Approximate values from a learned model for materials that may not exist (not first-principles results)

[ML-r²SCAN+rVV10 with HSE06 band edges] Ag2 Si1 Te4 Zn1 (space group I4̄), Li dopant on a Zn site (remark: further charges may be stable): ε(−/0) − E_v = 0.04 eV
[ML-r²SCAN with HSE06 band edges] NASICON-type AgHf₂(PO₄)₃, O monovacancy (remark: further charges may be stable): ε(−/0) − E_v = 4.83 eV
[ML-HSE] BeZnGe2As4 (space group I-4), Pd on Zn's site (remark: further charges may be stable): ε(−/0) − E_v = 0.58 eV
[ML-r²SCAN with HSE06 band edges] Hf3 O8 Zr1 (space group I4̄2m), Zr-on-Hf antisite defect (remark: further charges may be stable): ε(−/0) − E_v = 5.39 eV
[ML-DD-RSH-CAM] BaS2 (space group C2/c), Co on S's site (remark: further charges may be stable): ε(−/0) − E_v = 2.84 eV
[ML-r²SCAN+rVV10 with HSE06 band edges] As1 Ge1 Li1 Te1 (space group Pca2₁), N dopant on an As site (remark: further charges may be stable): ε(−/0) − E_v = 1.31 eV
[ML-r²SCAN with HSE06 band edges] strontium orthostannate (Sr₂SnO₄) (space group I4/mmm), Al dopant on a Sn site (remark: further charges may be stable): ε(−/0) − E_v = 1.32 eV
[ML-DD-RSH-CAM] HfO2 (space group Pnma), N on O's site (remark: further charges may be stable): ε(−/0) − E_v = 2.56 eV
[ML-r²SCAN+rVV10 with HSE06 band edges] Cd4 S3 Se1 (space group Pmn2₁), N dopant on a S site (remark: further charges may be stable): ε(−/0) − E_v = 0.52 eV
[ML-HSE] B1 F4 H5 O2 (space group P2₁/c), H-on-F antisite defect (remark: further charges may be stable): ε(−/0) − E_v = 7.28 eV
[ML-HSE] P1 Ru1 Se1 (space group P2₁/c), F dopant on a Se site (remark: further charges may be stable): ε(−/0) − E_v = 0.56 eV
[ML-r²SCAN with HSE06 band edges] Ca3LaP3 (space group P213), N on P's site (remark: further charges may be stable): ε(−/0) − E_v = 1.65 eV
[ML-HSE] titanium orthosilicate (TiSiO₄) (space group F4̄3m), Al dopant on a Si site (remark: further charges may be stable): ε(−/0) − E_v = 0.98 eV
[ML-HSE] Ga6 Sn1 Te10 (space group C2), Te monovacancy (remark: further charges may be stable): ε(−/0) − E_v = 0.91 eV
[ML-r²SCAN with HSE06 band edges] Hf1 Os2 Si1 (space group Fm3̄m), B dopant on an Os site (remark: further charges may be stable): ε(−/0) − E_v = 0.00 eV
[ML-r²SCAN+rVV10 with HSE06 band edges] aluminum sulfide (Al₂S₃) (space group I4̄2d), Li dopant on an Al site (remark: further charges may be stable): ε(−/0) − E_v = 1.20 eV
[ML-HSE] Cd7 Mg8 S4 Te12 Zn1 (space group P2₁), Mg monovacancy (remark: further charges may be stable): ε(−/0) − E_v = 0.82 eV
[ML-DD-RSH-CAM] Ca7TaSi4O17F (space group Pc), Al on Si's site (remark: further charges may be stable): ε(−/0) − E_v = 2.65 eV
[ML-r²SCAN with HSE06 band edges] zinc germanium phosphide (ZnGeP₂) (space group I4̄2d), B dopant on a Ge site (remark: further charges may be stable): ε(−/0) − E_v = 0.01 eV
[ML-r²SCAN with HSE06 band edges] Er1 K1 O2 (space group R3̄m), C dopant on an O site (remark: further charges may be stable; 4f levels left out): ε(−/0) − E_v = 3.55 eV
[ML-r²SCAN with HSE06 band edges] B2 K3 Na3 O6 (space group R3̄c), O monovacancy (remark: further charges may be stable): ε(−/0) − E_v = 5.07 eV
[ML-HSE] SiS2-type beryllium bromide, Al dopant on a Be site (remark: further charges may be stable): ε(−/0) − E_v = 4.45 eV
[ML-r²SCAN with HSE06 band edges] Al1 Ga3 N4 (space group Pm), Mg dopant on an Al site (remark: further charges may be stable): ε(−/0) − E_v = 0.49 eV
[ML-HSE] Ba1 Bi1 O6 Sb1 (space group P3̄1c), H at an interstitial site (remark: further charges may be stable): ε(−/0) − E_v = 2.91 eV
[ML-HSE] YOF (space group R-3m), Zr on Y's site (remark: further charges may be stable): ε(−/0) − E_v = 5.99 eV
[ML-r²SCAN+rVV10 with HSE06 band edges] Ir3 Rh1 Sb4 Se4 (space group R3), Sb-on-Se antisite defect (remark: further charges may be stable): ε(−/0) − E_v = 0.00 eV
[ML-r²SCAN with HSE06 band edges] Ba4 O10 Pt1 Ti2 (space group Cmce), K dopant on a Ba site (remark: further charges may be stable): ε(−/0) − E_v = 0.76 eV
[ML-HSE] scandium tantalate (ScTaO₄) (space group C2/c), Ta interstitial (remark: further charges may be stable): ε(−/0) − E_v = 4.64 eV
[ML-DD-RSH-CAM] Cu1 O4 Rb2 V1 (space group Pnma), Mg dopant on a Cu site (remark: further charges may be stable): ε(−/0) − E_v = 4.83 eV
[ML-r²SCAN with HSE06 band edges] Cu3 Nb1 S2 Se2 (space group Cmm2), Mg dopant on a Nb site (remark: further charges may be stable): ε(−/0) − E_v = 0.63 eV
[ML-DD-RSH-CAM] Ge3 Mg2 O8 (space group C2/m), Li dopant on a Mg site (remark: further charges may be stable): ε(−/0) − E_v = 2.52 eV
[ML-r²SCAN with HSE06 band edges] LiZr₃PH₂CO₆ (space group Pmm2), O monovacancy (remark: further charges may be stable): ε(−/0) − E_v = 2.72 eV